ML-r2SCAN predicts that amorphous SiO2/HfO2 with an oxide layer of 75% Sn and 25% Ce (remark: a learned potential made the glass; this method failed a lab check; the HfO2 is largely crystalline) has a threshold shift of -0.168 V.

ML-r2SCAN predicts that amorphous Y50Zr33Pb17 oxide (remark: a learned potential made the glass) has a static dielectric constant of 21.6.

ML-HSE06 gives NpCdGa4NiS9 (space group Pbcm) a predicted band gap of 1.75 eV.

ML-HSE06+SOC gives the junction between In0.75Al0.25As and GaAs0.625Sb0.375 on InAs(001) (remark: this method failed a lab check) an electron barrier from the first layer into the second of 0.04 eV.

ML-r2SCAN+rVV10 gives amorphous Sn-doped Al2O3 (14 cation % Sn) (remark: a learned potential made the glass) a formation energy of -2.94 eV/atom.

ML-HSE06 predicts that monoclinic Bi2CoPbO6 (space group P2_1/c, no. 14) has an electronic permittivity of 6.54.

ML-r2SCAN gives a NiGa contact on ZnTe(001) an interface energy of 1.02 J/m².

ML-r2SCAN predicts that lanthanum dissolved at low concentration in face-centered cubic Pd has a heat of solution from its element of -2.61 eV.